Calculated results with some random noise added

SrTiO3 in I4/mcm, Al migration by the interstitial mechanism, tetragonal, charge +3 by approximate HSE06 hybrid DFT -> migration barrier (in all three dimensions) 0 eV
HfZrO4 in Pc, La on Hf's site, an ordered alloy by approximate HSE06 hybrid DFT -> transition level above valence band (0/-1) 0.87 eV
ZnGaInO$_{4}$ in P2/m, Ga-vacancy pair (Ga$_{\mathrm{Zn}}$–V$_{\mathrm{In}}$), an ordered alloy by approximate HSE06 hybrid DFT (remark: Ga_Zn–v_In can rearrange into a lower defect) -> binding energy (positive if they attract) (Ga_Zn(+1) + v_In(-2) → Ga_Zn–v_In(-1)) 0.74 eV
rutile SnO$_{2}$ in P4$_{2}$/mnm, Ga-H pair (Ga$_{\mathrm{Sn}}$–H$_{\mathrm{i}}$) by approximate HSE06 hybrid DFT -> binding energy (positive if they attract) (between neutral defects) 3.45 eV
α-GaN, F-H pair (F$_{\mathrm{i}}$–H$_{\mathrm{i}}$) by approximate HSE06 hybrid DFT (remark: F_i–H_i(+2) can rearrange into a lower defect; F_i–H_i can rearrange into a lower defect) -> transition level above valence band (+2/+1) 0.29 eV
rhombohedral AlLaO$_{3}$ in R$\bar{3}$c, Li$_{\mathrm{i}}$ diffusion, q=+1 by approximate r2SCAN meta-GGA -> migration barrier (in all three dimensions) 0.59 eV
monoclinic ZrO$_{2}$ in P2$_{1}$/c, F$_{\mathrm{i}}$ diffusion, q=-1 by approximate r2SCAN meta-GGA (remark: The lowest form's or the saddle's largest moves, in the smaller cell and then in HSE06, add up to over 0.8 Å, so HSE06's value is less sure) -> migration barrier (within the (1 0 0) plane) 1.28 eV
zinc blende GaAs in F$\bar{4}$3m, In-Si pair (In$_{\mathrm{Ga}}$–Si$_{\mathrm{As}}$) by approximate HSE06 hybrid DFT (remark: In_Ga–Si_As(0) may not be converged) -> binding energy (positive if they attract) (In_Ga(0) + Si_As(-1) + h⁺ → In_Ga–Si_As(0)) 0.23 eV
diamond (C), As-Sn pair (As$_{\mathrm{C}}$–Sn$_{\mathrm{C}}$) by approximate HSE06 hybrid DFT (remark: As_C–Sn_C(0) may not be converged) -> binding energy (positive if they attract) (between neutral defects) -1.72 eV
Al2O3 in R-3c, C migration by the interstitial mechanism, corundum, charge -2 by approximate r2SCAN meta-GGA -> migration barrier (in all three dimensions) 2.22 eV
α-quartz SiO2 in P3221, Zr on Si's site next to a vacancy of Si by approximate HSE06 hybrid DFT (remark: Zr_Si–v_Si(-2) can rearrange into a lower defect; Zr_Si–v_Si(-2) may not be converged; Zr_Si–v_Si can rearrange into a lower defect; the host may rearrange around v_Si(-2)) -> binding energy (positive if they attract) (Zr_Si(0) + v_Si(-2) → Zr_Si–v_Si(-2)) 2.03 eV
zircon (ZrSiO$_{4}$), vacancy-vacancy pair (V$_{\mathrm{O}}$–V$_{\mathrm{Si}}$) by approximate HSE06 hybrid DFT (remark: v_O–v_Si can rearrange into a lower defect) -> transition level above valence band (-2/-3) 5.72 eV
wurtzite ZnO, Li-Mg pair (Li$_{\mathrm{Zn}}$–Mg$_{\mathrm{Zn}}$) by approximate HSE06 hybrid DFT (remark: Li_Zn probably holds its hole too weakly here) -> binding energy (positive if they attract) (Li_Zn(-1) + Mg_Zn(0) → Li_Zn–Mg_Zn(-1)) -0.15 eV
polar orthorhombic HfO$_{2}$ in Pca2$_{1}$, Au$_{\mathrm{i}}$ diffusion, q=+3 by approximate r2SCAN meta-GGA -> migration barrier (along [0 0 1]) 1.98 eV
tetragonal SnO in P4/nmm, O-vacancy-assisted migration of O-site N, q=-1 by approximate r2SCAN meta-GGA (remark: In r2SCAN, at the highest saddle, a mostly filled level lies 0.15 eV above the host's conduction edge, so with that method's gap the defect may not hold this charge there) -> migration barrier (within the (0 0 1) plane) 1.68 eV
bixbyite Sc$_{2}$O$_{3}$, Zr-vacancy pair (Zr$_{\mathrm{Sc}}$–V$_{\mathrm{Sc}}$) by approximate HSE06 hybrid DFT (remark: the host may rearrange around Zr_Sc–v_Sc(+1)) -> binding energy (positive if they attract) (Zr_Sc(+1) + v_Sc(0) → Zr_Sc–v_Sc(+1)) 0.46 eV
diamond-cubic Si in Fd$\bar{3}$m, Fe$_{\mathrm{i}}$ diffusion, q=+1, unpaired electrons: 3 by approximate HSE06 hybrid DFT (remark: The lowest form's or the saddle's largest moves, in the smaller cell and then in HSE06, add up to over 0.8 Å, so HSE06's value is less sure) -> migration barrier (in all three dimensions) 0.89 eV
zinc-blende SiGe in F-43m, B on Si's site next to a vacancy of Si, an ordered alloy by approximate HSE06 hybrid DFT (remark: B_Si–v_Si can rearrange into a lower defect) -> transition level above valence band (-1/-2) 0.7 eV
wurtzite AlN, Be-vacancy pair (Be$_{\mathrm{Al}}$–V$_{\mathrm{N}}$) by approximate HSE06 hybrid DFT (remark: at or just beyond a band edge in HSE06) -> transition level below conduction band (-1/-2) -0.16 eV
CuAu-I ordered GaInAs$_{2}$ in P$\bar{4}$m2, S-vacancy pair (S$_{\mathrm{As}}$–V$_{\mathrm{In}}$), an ordered alloy by approximate HSE06 hybrid DFT (remark: v_In can rearrange into a lower defect) -> binding energy (positive if they attract) (S_As(+1) + v_In(-2) → S_As–v_In(-1)) 0.71 eV
BN in F-43m, C on N's site next to C on N's site by approximate HSE06 hybrid DFT -> binding energy (positive if they attract) (between neutral defects) 1.7 eV
cubic In$_{2}$O$_{3}$, F-Hf pair (F$_{\mathrm{O}}$–Hf$_{\mathrm{In}}$) by approximate HSE06 hybrid DFT -> binding energy (positive if they attract) (F_O(+1) + Hf_In(+1) → F_O–Hf_In(+2)) -0.6 eV
2H-WS$_{2}$ in P6$_{3}$/mmc, C-vacancy pair (C$_{\mathrm{S}}$–V$_{\mathrm{S}}$) by approximate HSE06 hybrid DFT -> binding energy (positive if they attract) (between neutral defects) 1.26 eV
cubic CdTe, Ga-H pair (Ga$_{\mathrm{Cd}}$–H$_{\mathrm{i}}$) by approximate HSE06 hybrid DFT -> binding energy (positive if they attract) (between neutral defects) 1.33 eV
fcc Ni in Fm$\bar{3}$m, N$_{\mathrm{i}}$ diffusion by approximate r2SCAN meta-GGA -> migration barrier (in all three dimensions) 1.3 eV
2H-MoS2 in P63/mmc, N on S's site next to Nb on Mo's site by approximate HSE06 hybrid DFT -> transition level above valence band (0/-1) 0.76 eV
zinc blende AlAs in F$\bar{4}$3m, As-vacancy-assisted migration of As-site Te, q=0 by approximate r2SCAN meta-GGA -> migration barrier (in all three dimensions) 2.28 eV
cubic InP in F$\bar{4}$3m, Be-vacancy pair (Be$_{\mathrm{In}}$–V$_{\mathrm{In}}$) by approximate HSE06 hybrid DFT (remark: Be_In–v_In(0) can rearrange into a lower defect; the host may rearrange around Be_In–v_In(0); Be_In–v_In can rearrange into a lower defect) -> transition level above valence band (0/-3) 0.43 eV
2H-WSe$_{2}$, O-vacancy pair (O$_{\mathrm{Se}}$–V$_{\mathrm{W}}$) by approximate HSE06 hybrid DFT -> transition level above valence band (0/-1) -0.24 eV
beta-Si$_{3}$N$_{4}$, C-C pair (C$_{\mathrm{N}}$–C$_{\mathrm{Si}}$) by approximate HSE06 hybrid DFT -> transition level above valence band (0/-1) 2.17 eV
rock salt MgO in Fm$\bar{3}$m, Ga$_{\mathrm{i}}$ diffusion, q=+3 by approximate HSE06 hybrid DFT -> migration barrier (in all three dimensions) 1.28 eV
4H-SiC in P6$_{3}$mc, Al-for-Si substitution adjacent to a vanadium-for-Si substitution by approximate HSE06 hybrid DFT -> binding energy (positive if they attract) (Al_Si(-1) + vanadium_Si(+1) → Al_Si–vanadium_Si(0)) 0.48 eV